CuAl(001) [C2/m]/LiI(110) [Fm-3m] Schottky contact / ML-r2SCAN+rVV10 with HSE06 band edges (remark: this method failed a lab check) / Schottky barrier height for electrons: 2.47 eV
Fd-3m NdMg2(110) on C2/c V2Se9(110) / ML-r2SCAN+rVV10 with HSE06 band edges (remark: this method failed a lab check; 4f levels left out) / Schottky barrier height for electrons: 0.56 eV
Fd-3m Ti2C(100) on Ia-3 Gd2O3(110) / ML-r2SCAN+rVV10 with HSE06 band edges (remark: this method failed a lab check; 4f levels left out) / Schottky barrier height for electrons: 1.19 eV
MnPt(001) [P4/mmm]/MgGeP$_{2}$(110) [I-42d] Schottky contact / ML-r2SCAN+rVV10 with HSE06 band edges (remark: this method failed a lab check) / Schottky barrier height for electrons: 0.90 eV
Ti(0001) [P6$_{3}$/mmc]/CsCuO(100) [Cmcm] Schottky contact / ML-r2SCAN+rVV10 with HSE06 band edges (remark: this method failed a lab check) / Schottky barrier height for electrons: 0.71 eV
PtIn$_{2}$(111) [Fm-3m]/Sr$_{3}$SiO$_{5}$(110) [P4/ncc] Schottky contact / ML-r2SCAN+rVV10 with HSE06 band edges (remark: this method failed a lab check) / Schottky barrier height for electrons: 3.08 eV
rhombohedral BaSnF6(11-20) covered by rhombohedral Pt3Te4(0001) / ML-r2SCAN+rVV10 with HSE06 band edges (remark: this method failed a lab check) / Schottky barrier height for electrons: 1.45 eV
Mo(110) [Im-3m]/TiPtSn(110) [F-43m] Schottky contact / ML-r2SCAN+rVV10 with HSE06 band edges (remark: this method failed a lab check) / Schottky barrier height for electrons: 0.69 eV
WSi$_{2}$(001) [I4/mmm]/PrOBr(001) [P4/nmm] Schottky contact / ML-r2SCAN+rVV10 with HSE06 band edges (remark: this method failed a lab check; 4f levels left out) / Schottky barrier height for electrons: 2.05 eV
Pm-3m ScPt(110) on R-3m YOF(0001) / ML-r2SCAN+rVV10 with HSE06 band edges (remark: this method failed a lab check) / Schottky barrier height for electrons: 1.87 eV
ScAl$_{3}$(110) [Pm-3m]/YSF(10-10) [P6$_{3}$/mmc] Schottky contact / ML-r2SCAN+rVV10 with HSE06 band edges (remark: this method failed a lab check) / Schottky barrier height for electrons: 0.33 eV
NiSb$_{2}$(010) [Pnnm]/Li$_{2}$Se(111) [Fm-3m] Schottky contact / ML-r2SCAN+rVV10 with HSE06 band edges (remark: this method failed a lab check) / Schottky barrier height for electrons: 2.82 eV
VB$_{2}$(10-11) [P6/mmm]/Te(10-10) [P3$_{1}$21] Schottky contact / ML-r2SCAN+rVV10 with HSE06 band edges (remark: this method failed a lab check) / Schottky barrier height for electrons: 0.23 eV
Im-3m W(100) on R-3m RbNdS2(10-14) / ML-r2SCAN+rVV10 with HSE06 band edges (remark: this method failed a lab check; 4f levels left out) / Schottky barrier height for electrons: 0.35 eV
MoO$_{2}$(100) [P4$_{2}$/mnm]/BaSnO$_{3}$(100) [Pm-3m] Schottky contact / ML-r2SCAN+rVV10 with HSE06 band edges (remark: this method failed a lab check) / Schottky barrier height for electrons: 0.26 eV
Fd-3m LaNi2(100) on R-3 CaMgC2O6(10-14) / ML-r2SCAN+rVV10 with HSE06 band edges (remark: this method failed a lab check) / Schottky barrier height for electrons: 1.98 eV
R-3m Bi3Se4(0001) on Cmc21 Si2N2O(110) / ML-r2SCAN+rVV10 with HSE06 band edges (remark: this method failed a lab check) / Schottky barrier height for electrons: 4.48 eV
TaC(100) [Fm-3m]/ZnSiAs$_{2}$(100) [I-42d] Schottky contact / ML-r2SCAN+rVV10 with HSE06 band edges (remark: this method failed a lab check) / Schottky barrier height for electrons: 1.15 eV
MoSi$_{2}$(110) [I4/mmm]/SiS$_{2}$(010) [Ibam] Schottky contact / ML-r2SCAN+rVV10 with HSE06 band edges (remark: this method failed a lab check) / Schottky barrier height for electrons: 1.14 eV
Pm-3n V3Sn(100) on Immm Na2PtO2(011) / ML-r2SCAN+rVV10 with HSE06 band edges (remark: this method failed a lab check) / Schottky barrier height for electrons: 1.14 eV
Sb(0001) [R-3m]/Ba$_{2}$ZnO$_{3}$(010) [C2/c] Schottky contact / ML-r2SCAN+rVV10 with HSE06 band edges (remark: this method failed a lab check) / Schottky barrier height for electrons: 3.59 eV
CoSi$_{2}$(111) [Fm-3m]/In$_{2}$Ge$_{2}$O$_{7}$(110) [C2/m] Schottky contact / ML-r2SCAN+rVV10 with HSE06 band edges (remark: this method failed a lab check) / Schottky barrier height for electrons: -0.07 eV
CoSi$_{2}$(111) [Fm-3m]/BaF$_{2}$(111) [Fm-3m] Schottky contact / ML-r2SCAN+rVV10 with HSE06 band edges (remark: this method failed a lab check) / Schottky barrier height for electrons: 2.70 eV
PtSb(10-11) [P6$_{3}$/mmc]/RbSmO$_{2}$(10-14) [R-3m] Schottky contact / ML-r2SCAN+rVV10 with HSE06 band edges (remark: this method failed a lab check; 4f levels left out) / Schottky barrier height for electrons: 2.45 eV